Machine-learning estimates for known or invented materials (not first-principles results):

## (011)-oriented C₁₁H₁₆N₂O₂S surface (P1̄, No. 2), from the bulk band edges
ML-r2SCAN+rVV10 results
ionization energy: 5.34 eV

## Ba2Fe2SiO7 (P21), (010) surface, from the bulk band edges
ML-r2SCAN+U results
ionization energy: 5.00 eV

## Ba4Ni3O10 (Cmce), (021) surface, from the bulk band edges
ML-HSE06 hybrid DFT results
ionization energy: 4.98 eV

## (103)-oriented Sc₂S₃ surface (Fddd, No. 70), from the bulk band edges
ML-r2SCAN meta-GGA results
ionization energy: 5.84 eV